Estimates, from a fitted model

Columns: ML-estimated energy gap [electron volts]; ML-estimated Young's modulus [gigapascals]; ML-estimated static relative permittivity; ML-estimated atomic volume [Å³]
N₀.₀₄C₀.₉₆ [Fd3̄m] is 2.88 435 6.1 7.57
AsBr₂Na₅S₄ is 2.87 25.8 8 24.4
MgAl₁.₉₇Ga₀.₀₃S₄ is 4.20 93 10 19.14
Zn₀.₉₄Be₀.₀₆As is 1.07 95 19 19.73
Rh₂Se₄Zn is 1.01 93 14 20.0
Cs₂MoO₁.₈₇Br₄.₁₃ [Fm3̄m] is 2.18 13.3 6.5 31.4
KScSe₂ is 2.43 68 13 25.8
Cs₀.₃Rb₀.₇Br is 6.86 17.3 5.2 41.4